lanthanum niobium zinc germanide (LaNbZnGe3) [I-4m2], (100) slab by ML-DFT-LDA → vacuum work function 4.2 eV
ML palladium diselenide supported on titanium carbide (100) by ML-r2SCAN+rVV10 with HSE06 band edges (remark: this method failed a lab check) → Ec − EF at the interface 0.9 eV
Zr3Ir deposited on aluminum nitride (10-10) by ML-r2SCAN with HSE06 band edges (remark: this method failed a lab check) → Ec − EF at the interface 2.6 eV
Li2PbTeO6 [P63/mmc] by ML-r2SCAN+rVV10 → estimated Eg 1.9 eV